| compound | theory | remark | result |
|---|---|---|---|
| junction between SrSnO3 and Y0.5La0.5ScO3 grown on SrSnO3(001) | an ML model of a dielectric-dependent hybrid + SOC | this method failed a lab check | conduction band discontinuity ΔE_c (positive if higher in La0.5Y0.5ScO3) 2.62 eV |
| junction between Na0.5K0.5TaO3 and YLu0.25In0.75O3 grown on SrZr0.5Sn0.5O3(001) | an ML model of a dielectric-dependent hybrid + SOC | this method failed a lab check | conduction band discontinuity ΔE_c (positive if higher in YIn0.75Lu0.25O3) 1.47 eV |